Rough figures, taken from calculations and perturbed at random

At the approximate HSE06 level, an extra, interstitial H atom paired with a H atom at an interstitial site in w-AlN shows a +2/0 level relative to the VBM of 2.53 eV.
According to approximate r2SCAN, the Mn interstitial in the 0 charge state in SiGe in F-43m (ordered zinc-blende, unpaired electrons: 3) has a migration barrier (in all three dimensions) of 0.66 eV.
At the approximate HSE06 level, the Al_Ga-N_O complex in β-Ga2O3 (remark: Al_Ga–N_O(+3) has rearranged away from the named sites) shows an energy released by the reaction Al_Ga(0) + N_O(+3) → Al_Ga–N_O(+3) of -0.4 eV.
According to approximate HSE06, zirconium replacing a hafnium atom paired with a hydrogen interstitial in monoclinic HfO2 in P21/c has a Fermi-level-dependent binding energy at the conduction band's bottom of -0.36 eV.
At the approximate r2SCAN level, the interstitial Sb atom in charge state +5 in GeO2 in P42/mnm (rutile) shows an energy barrier for diffusion (excluding formation) (along [0 1 0]) of 2.69 eV.
According to approximate HSE06, the nearest-neighbour pair of the Na interstitial and a single S atom replacing O in α-quartz SiO2 in P3221 has an energy of the 0/-1 transition above the valence band top of 5.94 eV.
At the approximate HSE06 level, one F atom in an interstitial position and a single Nb atom replacing Zr on neighbouring sites in monoclinic ZrO2 (remark: Nb_Zr–F_i can rearrange into a lower defect; the host may rearrange around F_i(0); F_i can rearrange into a lower defect) shows a binding energy of the pair in charge state +1 of -0.17 eV.
According to approximate HSE06, the La_Hf-Si_Hf complex in HfSiO4 in I41/amd (remark: the host may rearrange around La_Hf–Si_Hf(+1)) has a ε(+1/0) referenced to the valence band edge of 0.81 eV.
At the approximate HSE06 level, N on the C sublattice directly beside F substituting for C in 4H-SiC shows a transition level above valence band (0/-1) of 3.26 eV.
At the approximate HSE06 level, interstitial N paired with an interstitial H atom at nearest-neighbour distance in wurtzite GaN shows a transition level below conduction band (+2/+1) of 3.31 eV.
According to approximate HSE06, Hf(i) carrying total charge +2 in Y2O3 in Ia-3 (bixbyite) has a rate-limiting migration barrier (in all three dimensions) of 1.83 eV.
According to approximate HSE06, C on O's site next to Ti on Al's site in α-Al2O3 in R-3c has an energy of the -1/-2 transition above the valence band top of 6.26 eV.
At the approximate HSE06 level, a complex of phosphorus at a silicon site and a silicon vacancy in zircon, ZrSiO4 (remark: P_Si–v_Si can rearrange into a lower defect; v_Si(0) can rearrange into a lower defect; the host may rearrange around v_Si(0); v_Si can rearrange into a lower defect) shows a neutral-state association energy of 4.19 eV.
According to approximate HSE06, a fluorine atom occupying an oxygen site paired with a beryllium vacancy in wurtzite BeO has a neutral-state association energy of 7.91 eV.
At the approximate HSE06 level, the In_Si-V_Si pair in silicon shows a complex binding energy, In_Si(0) + v_Si(+1) → In_Si–v_Si(+1) of 2.88 eV.
At the approximate HSE06 level, Si on the Al sublattice and the Al vacancy side by side in rhombohedral perovskite LaAlO3 (remark: the host may rearrange around Si_Al–v_Al(0)) shows a neutral-state association energy of 4.64 eV.
According to approximate HSE06, a H_i interstitial beside substitutional gallium on the zinc sublattice in InGaZnO4 in P2/m (an ordered alloy) has a binding energy with the Fermi level at mid-gap of -0.36 eV.
At the approximate r2SCAN level, substitutional S on the As sublattice diffusing with a As vacancy carrying total charge 0 in BAs (zinc-blende) (remark: In r2SCAN the search met a form with two or more host atoms on other elements' sites, 4.0 eV under the path's top; The program warned of excitonic_instability at the lowest form or on the highest hop, so an electronic state may not be the lowest; At the highest saddle the closed shell isn't the lowest electronic state) shows a rate-limiting migration barrier (in all three dimensions) of 6.26 eV.
According to approximate HSE06, a nearest-neighbor pair of a Ta_Hf substitution and N in place of one O atom in HfZrO4 in Pc (an ordered alloy) (remark: the host may rearrange around N_O–Ta_Hf(+6); N_O–Ta_Hf(+6) may not be converged; the host may rearrange around N_O(+5); N_O(+5) may not be converged) has an energy lowering upon pairing, N_O(+5) + Ta_Hf(+1) → N_O–Ta_Hf(+6) of -0.54 eV.
According to approximate r2SCAN, Cu substituting Zn and migrating via a Zn vacancy, q = -2 in wurtzite ZnO (unpaired electrons: 1) has a migration energy (within the (0 0 1) plane) of 1.26 eV.
According to approximate HSE06, the Zn_In substitutional defect directly beside N at a site normally held by O in bixbyite In2O3 has a position of the +1/-1 level above the VBM of 2.32 eV.
According to approximate HSE06, the first-neighbour pair formed by Ga at a site normally held by Sn and the Nb_Sn substitutional defect in rutile SnO2 has a neutral binding energy of 2.55 eV.
According to approximate HSE06, the Ga_Mg-V_O pair in rock-salt MgO has a binding energy (positive if they attract) (between neutral defects) of 1.16 eV.
At the approximate HSE06 level, a nearest-neighbor pair of a vacancy on the nitrogen site and carbon substituting for nitrogen in β-Si3N4 shows a position of the -2/-3 level above the VBM of 5.97 eV.